Machine-learning estimates, not calculations

{"compound": "cubic ScSb(100)/monoclinic NdSe2(100) interface", "method": "estimated r²SCAN+rVV10", "remark": "this method failed a lab check: work of separation", "work of separation per unit area [J/m²]": 1.18}
{"compound": "hexagonal NiSb(0001)/hexagonal Ti2GaC(0001) interface", "method": "estimated r²SCAN+rVV10", "work of separation per unit area [J/m²]": 4.08}
{"compound": "B1 MgO(100)/matlockite-type PbBrF(001) interface", "method": "estimated r²SCAN+rVV10", "work of separation per unit area [J/m²]": 0.32}
{"compound": "hexagonal Ru(0001)/orthorhombic La3TaO7(110) interface", "method": "estimated r²SCAN+rVV10", "remark": "this method failed a lab check: work of separation", "work of separation per unit area [J/m²]": 1.12}
{"compound": "pyrite-type PdSb2(110)/hexagonal close-packed Lu(0001) interface", "method": "estimated r²SCAN+rVV10", "work of separation per unit area [J/m²]": 3.06}
{"compound": "t-HfO2(001)/orthorhombic BaZnF4(010) interface", "method": "estimated r²SCAN+rVV10", "work of separation per unit area [J/m²]": 0.94}
{"compound": "tetragonal LaCuOS(001)/cubic NaCl(100) interface", "method": "estimated r²SCAN+rVV10", "work of separation per unit area [J/m²]": 0.78}
{"compound": "B2 NdHg(100)/t-HfO2(100) interface", "method": "estimated r²SCAN+rVV10", "remark": "this method failed a lab check: work of separation", "work of separation per unit area [J/m²]": 1.73}